Approximate values from a learned model for materials that may not exist

With ML-DFT-r2SCAN, we obtain for trigonal MgPdV₂O₈ (magnesium palladium vanadium oxide) (P3̄) (absolute temperature 300 K) a k_L (no isotope scattering) of 8 W/(m·K).
Calculations on Pnma Ca2Si(011) on Fm-3m YN(100) with ML-r2SCAN+rVV10 with HSE06 band edges yield a valence band step from the substrate to the film of 1.3 eV.
With ML-r2SCAN+rVV10, we obtain for monoclinic Cd4 Cl15 Cs9 I5 Rb3 (P2) a CBM effective mass of 0.5 mₑ.
With ML-DFT-r2SCAN, we obtain for a-HfO₂ covered by crystalline MgAlN₂ (remark: a learned potential made the glass; this method failed a lab check) an effective metal work function of 3.8 eV.
Calculations on orthorhombic Ru₃CoAl₄ intermetallic (Pmmm) with ML-DFT-r2SCAN yield a plasma energy ħω_p of 5.1 eV.
With ML-DFT-r2SCAN, we obtain for the (301) surface plane of monoclinic Al1 O8 Sb2 Sc1 (P2) a surface energy of 1.5 J/m^2.
Calculations on YRh6Ge3Si (P-6m2) with ML-DFT-r2SCAN yield a shear elastic modulus of 89 GPa.
With ML-DFT-r2SCAN, we obtain for a dilute Te solute in fcc Cu a heat of solution ΔH_sol from the pure element of 1.3 eV.
With ML-r2SCAN+rVV10 with HSE06 band edges, we obtain for the KMgF₃(100)/Cu₃NbS₄(110) heterointerface a valence band step from the substrate to the film of -4.2 eV.
Calculations on the (101) surface plane of orthorhombic Tl₂ThSe₃ (thallium thorium selenide) (Pnma) with ML-r2SCAN+rVV10 yield a surface energy of 0.3 J/m^2.
With ML-DFT-HSE06, we obtain for glassy As-S (46 at.% S, balance As) (remark: a learned potential made the glass) a predicted E_gap (excl. tail states) of 2.4 eV.
With ML-r2SCAN+rVV10, we obtain for single-layer GeS contacted by Cr(110) an unrelaxed work of separation W_sep of 4.6 J/m^2.
With ML-DFT-r2SCAN, we obtain for cubic CoPd₃Be₄ intermetallic (Im3̄m) a room-temperature resistivity of 5 μΩ-cm.
Calculations on trigonal Fe₅CuMg₆ intermetallic (P3̄m1) with ML-DFT-r2SCAN yield a predicted band gap of 0.0 eV.
With ML-DFT-r2SCAN, we obtain for Ti8AgZn3 (P4/mmm) a shear elastic modulus of 56 GPa.
With ML-DFT-r2SCAN, we obtain for the (010) surface plane of orthorhombic Ge1 Mn1 O1 (Imm2) a surface energy of 0.5 J/m^2.